Estimates for ideal, clean interfaces

tetragonal Ag2BaGeS4(001)/SiO2(001) [P41212] stack; ML-estimated r²SCAN+rVV10; work of separation 1.6 J m⁻²
tetragonal Gd2BiO2(103)/hexagonal Tc(10-10) stack; ML-estimated r²SCAN+rVV10; work of separation 2.54 J m⁻²
cubic ScAl3(110)/hexagonal Zr3Al3C5(0001) stack; ML-estimated r²SCAN+rVV10; work of separation 2.39 J m⁻²
tetragonal V8N(110)/rhombohedral RbLuS2(10-14) stack; ML-estimated r²SCAN+rVV10 (remark: this method failed a lab check: work of separation); work of separation 1.31 J m⁻²